Approximate values from a learned model (not simulated directly):

Within ML-r²SCAN+rVV10, Sr₃Bi₂ (tristrontium dibismuthide) [P3̄m1] is found to have an enthalpy of formation of -1.1 eV atom⁻¹. C16H10N2OS [P-1] was studied in ML-r²SCANh, where its enthalpy of formation equals 0.0 eV atom⁻¹. AgBa(BF₄)F₂ [P1] was studied in ML-DFT-r2SCAN, where its enthalpy of formation equals -3.1 eV atom⁻¹. Within ML-DFT-PBEsol, CaYWO₄F₃ [Cc] is found to have an enthalpy of formation of -3.2 eV atom⁻¹.